Estimated by a model fitted to DFT

[surrogate r2SCAN+rVV10] Nb3Au(111) (Pm-3n) grown on Cs2TeBr6(111) (Fm-3m) (remark: this method failed a lab check: work of separation): ideal work of separation (W_sep) = 1.6 J m⁻²
[surrogate r2SCAN+rVV10] film of Ti(0001) on TiAl-terminated Ti3AlC(001) (remark: this method has passed no lab check, and failed one on pairs that react): separation work = 3.6 J m⁻²
[surrogate r2SCAN+rVV10] Fm-3m Pd(100) on I4/mmm SrGa4(112): ideal work of separation (W_sep) = 3.5 J m⁻²
[surrogate r2SCAN+rVV10] Ru5Si3(010) (Pbam) grown on Sr3Ti2O7(001) (I4/mmm) (remark: this method failed a lab check: work of separation): ideal work of separation (W_sep) = 1.8 J m⁻²
[surrogate r2SCAN+rVV10] film of Cu(111) on LiYF4(112) (remark: this method failed a lab check: a work of adhesion's change between two substrates): separation work = 0.4 J m⁻²
[surrogate r2SCAN+rVV10] P42/mnm MoO2(100) on Immm Rb2PtS2(011) (remark: this method failed a lab check: work of separation): ideal work of separation (W_sep) = 0.6 J m⁻²
[surrogate r2SCAN+rVV10] Pd4S(100) (P-421c) grown on Cu2SiS3(010) (Cc) (remark: this method failed a lab check: work of separation): ideal work of separation (W_sep) = 2 J m⁻²
[surrogate r2SCAN+rVV10] BiO2(100) (C2/c) grown on FeP2(010) (Pnnm): ideal work of separation (W_sep) = 3.1 J m⁻²
[surrogate r2SCAN+rVV10] YPt2(100) (Fd-3m) grown on Si3Ge(112) (P-4m2) [diamond structure (110)] (remark: this method failed a lab check: work of separation): ideal work of separation (W_sep) = 3 J m⁻²
[surrogate r2SCAN+rVV10] LiPd(10-11) (P-6m2) grown on CuGaSe2(101) (I-42d) (remark: this method failed a lab check: work of separation): ideal work of separation (W_sep) = 1.6 J m⁻²
[surrogate r2SCAN+rVV10] film of Cr(110) on ZnGa2O4(001) (remark: this method failed a lab check: a work of adhesion's change between two substrates): separation work = 1.9 J m⁻²
[surrogate r2SCAN+rVV10] Fm-3m ScS(100) on Fm-3m CaS(100) (remark: this method failed a lab check: work of separation): ideal work of separation (W_sep) = 0.3 J m⁻²
[surrogate r2SCAN+rVV10] Sb2Se3(100) (Pnma) grown on LiC(101) (Immm): ideal work of separation (W_sep) = 0.2 J m⁻²
[surrogate r2SCAN+rVV10] film of Ag(111) on C49-type TiSi2(010) (remark: this method has passed no lab check, and failed one on pairs that react): separation work = 2.4 J m⁻²
[surrogate r2SCAN+rVV10] I4/mcm CuAl2(110) on Im-3m W(110): ideal work of separation (W_sep) = 4.1 J m⁻²
[surrogate r2SCAN+rVV10] PrB6(111) (Pm-3m) grown on MoS2(0001) (R3m) (remark: this method failed a lab check: work of separation): ideal work of separation (W_sep) = 0.4 J m⁻²
[surrogate r2SCAN+rVV10] SiTe2(01-11) (P-3m1) grown on TiSi2(111) (Fddd): ideal work of separation (W_sep) = 1.1 J m⁻²
[surrogate r2SCAN+rVV10] CuMnAs(001) (P4/nmm) grown on GaSb(100) (F-43m) (remark: this method failed a lab check: work of separation): ideal work of separation (W_sep) = 1.8 J m⁻²
[surrogate r2SCAN+rVV10] MgPd(110) (Pm-3m) grown on NdBO3(100) (Pnma) (remark: this method failed a lab check: work of separation): ideal work of separation (W_sep) = 1.1 J m⁻²
[surrogate r2SCAN+rVV10] SrSe(100) (Fm-3m) grown on Ca2AsI(0001) (R-3m): ideal work of separation (W_sep) = 0.2 J m⁻²
[surrogate r2SCAN+rVV10] Mo2N(001) (I41/amd) grown on NbB(010) (Cmcm): ideal work of separation (W_sep) = 4.2 J m⁻²
[surrogate r2SCAN+rVV10] Pmmn RuB2(110) on I4mm Pb2ZrTiO6(100) [perovskite (110)] (remark: this method failed a lab check: work of separation): ideal work of separation (W_sep) = 2.1 J m⁻²
[surrogate r2SCAN+rVV10] LuS(100) (Fm-3m) grown on SrPd5(0001) (P6/mmm): ideal work of separation (W_sep) = 3.1 J m⁻²
[surrogate r2SCAN+rVV10] AlF3(10-14) (R-3c) grown on BaAgSb(10-10) (P63/mmc): ideal work of separation (W_sep) = 0.6 J m⁻²
[surrogate r2SCAN+rVV10] Fd-3m YIr2(110) on P-3m1 MgBe2N2(0001) (remark: this method failed a lab check: work of separation): ideal work of separation (W_sep) = 2 J m⁻²
[surrogate r2SCAN+rVV10] P42/mnm TaO2(100) on Pnma TiSi(110): ideal work of separation (W_sep) = 1.7 J m⁻²
[surrogate r2SCAN+rVV10] Pm-3m SmRh(111) on P42/mnm TaO2(100): ideal work of separation (W_sep) = 2.2 J m⁻²
[surrogate r2SCAN+rVV10] Fm-3m TiN(100) on Cmcm Pd3Te2(010): ideal work of separation (W_sep) = 1.5 J m⁻²
[surrogate r2SCAN+rVV10] TaN(10-11) (P-62m) grown on BaAg5(10-10) (P6/mmm): ideal work of separation (W_sep) = 1.7 J m⁻²
[surrogate r2SCAN+rVV10] film of Pd(111) on Ca-terminated CaSnO3(010) (remark: this method failed a lab check: a work of adhesion's change between two substrates): separation work = 1.2 J m⁻²
[surrogate r2SCAN+rVV10] R-3m BaSiF6(11-20) on P21/m V2O5(001): ideal work of separation (W_sep) = 0.1 J m⁻²
[surrogate r2SCAN+rVV10] CdCN2(01-12) (R-3m) grown on CaCN2(01-12) (R-3m): ideal work of separation (W_sep) = 1.2 J m⁻²